Approximate values: calculated results with some random noise added.

With approximate HSE06 hybrid DFT, the 2D migration barrier in the (0 0 1) plane for Hf_i migration in ZnO (zinc monoxide) (P6_3mc, wurtzite, net charge +4) is 2.45 eV.
The approximate PBE0 result for the binding energy for F_O^{-} + V_O^{0} -> (F_O-V_O)^{-} (energy cost of separating the pair) of F on O's site next to a vacancy of O in cubic Sc2O3 (Ia-3) is 0.46 eV.
If approximate HSE06 hybrid DFT is used for the C–Mg complex (C_Ga–Mg_Ga) in hexagonal gallium mononitride, the resulting binding energy for neutral pair from neutral constituents (energy cost of separating the pair) is 3.43 eV.
When the F–Ti complex (F_O–Ti_Hf) in polar orthorhombic hafnium(IV) oxide (Pca2_1) is treated with approximate r2SCAN meta-GGA, the (0/-) defect level above the top of the valence band is 4.51 eV.
The value we adopt for the approximate r2SCAN+rVV10 separation work of NiAl (110) deposited on Li2O (110) (antifluorite structure) (remark: this method failed a lab check: a work of adhesion's change between two substrates) is about 1.0 J m⁻².
Next is Au_i migration in In2O3 (diindium trioxide) (Ia-3, bixbyite, triply positive), where approximate r2SCAN meta-GGA puts the three-dimensional migration energy at about 1.33 eV.
In the case of the As–In complex (As_N–In_Ga) in α-gallium mononitride, the minimum energy found with respect to the nearest pair for charge 0 and defect–defect distance 4.54 Å from approximate r2SCAN meta-GGA is about -0.47 eV.
For Al on Si's site next to interstitial C in 4H-SiC (P63mc), we find the approximate HSE06 hybrid DFT binding energy for neutral pair from neutral constituents (energy cost of separating the pair) to be 2.21 eV.
Approximate r2SCAN meta-GGA | crystalline W3VN4 on amorphous HfO2 with 2 O/nm² between them (remark: a learned potential made the glass) | work of adhesion Wad for rigid separation | about 2.81 J m⁻²
Here the energy barrier for migration along [1 2 -1] for Ti_i migration in LaAlO3 (lanthanum aluminium oxide) (R-3c, rhombohedral, doubly positive) (remark: At the highest saddle the closed shell isn't the lowest electronic state; If the spin changes on the way, to 2 unpaired electrons, the barrier in r2SCAN could be as low as 0.64 eV; If the spin changes on the way, to 2 unpaired electrons, the barrier in HSE06 could be as low as 0.59 eV) is given by approximate HSE06 hybrid DFT as about 1.50 eV.
For the (-/2-) defect level above the top of the valence band for the vacancy–H complex (V_O–H_i) in monoclinic zirconium(IV) oxide (P2_1/c), the approximate r2SCAN meta-GGA value is 4.10 eV.
